Estimates for ideal, clean interfaces

## KHoS2 (10-14)/MgO (100) junction
ML-estimated r2SCAN+rVV10 results
interface separation energy: 0.6 J/m2